A fitted model's guesses for materials that may not exist

ML-r2SCAN gives the crystalline Pt3Al/a-SiO2 interface (remark: a learned potential made the glass; this method failed a lab check) an effective work function of 5.02 eV.

ML-r2SCAN gives the crystalline AlV/a-HfO2 interface (remark: a learned potential made the glass; this method failed a lab check) an effective work function of 3.71 eV.

ML-r2SCAN gives largely disordered LaTl on amorphous SiO2 (remark: a learned potential made the glass; this method failed a lab check) an effective work function of 3.14 eV.

ML-r2SCAN predicts that the largely disordered AgPb/a-HfO2 interface (remark: a learned potential made the glass; this method failed a lab check) has an effective work function of 4.08 eV.

ML-r2SCAN gives the crystalline W3Al/a-SiO2 interface (remark: a learned potential made the glass; this method failed a lab check) an effective work function of 4.27 eV.

ML-r2SCAN predicts that the crystalline MoIrN2/a-ZrO2 interface (remark: a learned potential made the glass; this method failed a lab check) has an effective work function of 4.24 eV.

ML-r2SCAN gives the Mo3Ru/a-SiO2 interface (remark: a learned potential made the glass; this method failed a lab check) an effective work function of 4.10 eV.

ML-r2SCAN predicts that the Ni3Re/a-Al2O3 interface (remark: a learned potential made the glass; this method failed a lab check) has an effective work function of 4.38 eV.

ML-r2SCAN gives crystalline WZr on amorphous HfO2 with 4.5 O/nm² between them (remark: a learned potential made the glass; this method failed a lab check) an effective work function of 3.70 eV.

ML-r2SCAN predicts that the crystalline AlMo/a-ZrO2 interface (remark: a learned potential made the glass; this method failed a lab check) has an effective work function of 3.76 eV.

ML-r2SCAN gives the crystalline Zr3Ru/a-HfO2 interface (remark: a learned potential made the glass; this method failed a lab check) an effective work function of 3.57 eV.

ML-r2SCAN predicts that the Sc3Mo/a-HfSiO4 interface (remark: a learned potential made the glass; this method failed a lab check) has an effective work function of 3.72 eV.

ML-r2SCAN predicts that the crystalline NbPdN2/a-HfO2 interface, interfacial oxygen 2 nm⁻² (remark: a learned potential made the glass; this method failed a lab check) has an effective work function of 4.68 eV.

ML-r2SCAN gives the Rh3Mo/a-ZrO2 interface (remark: a learned potential made the glass; this method failed a lab check) an effective work function of 4.53 eV.

ML-r2SCAN predicts that the Cu3Tc/a-ZrO2 interface (remark: a learned potential made the glass; this method failed a lab check) has an effective work function of 4.08 eV.

ML-r2SCAN predicts that the Fe3Tc/a-Al2O3 interface (remark: a learned potential made the glass; this method failed a lab check) has an effective work function of 4.36 eV.